- Pt3Sn(111) coating on baddeleyite-type ZrO2(111): ML-r2SCAN+rVV10 with HSE06 band edges electron barrier 1.8 eV
- TiN(001) on In2O3(11−20) (corundum structure): ML-r2SCAN+rVV10 with HSE06 band edges electron barrier -0.7 eV